Estimates, from a fitted model

# ML-estimated volume per atom [Å^3]
Ba2S5AlBi: 26.7
CuAl₂As₂H₆O₁₂: 9.67
Eu₂H₆Rh: 11.70
NdLi₂Ag₅F₁₀: 13.65
LiInAs₂O₇: 12.43
ZrK₄Se₄: 34.4
Y₀.₀₈Pr₀.₉₂H₂: 13.98
NaBe4Sb3: 19.65
Cd3S2I2: 28.9
Ta₃TlCuCl₁₁: 24.2
K₂NiMo₂H₁₂O₁₄: 11.19
Sr₃LiTaO₆: 14.01
Na₃NCl₆: 23.5
B₃S₈: 20.6
BaP2H6O9: 11.09
Nd₆Br₇ [C2/m]: 31.6
Na₂Sb₂GeS₆: 24.7
H₁₈GeC₆I₆N₂: 16.10
Ca₂GaGeN: 20.2
Mn₁₂N₅: 10.53
ReSiCuO₄: 12.31
Ti0.87Nb0.13Se2: 21.6
FeNiP₄O₁₂: 12.07
TaIr₂: 15.20
Rb2Na2Gd4Nb2S13: 24.8
SrBi2: 33.4
K2Ga4O7: 13.95
LiMn₃H₁₈S₅: 11.95
CaH: 17.56
RbLiMn2Si4O12: 12.16
SrSb₂AuBr: 29.0
Na₃Sr₃InP₄ [P6₃mc]: 26.2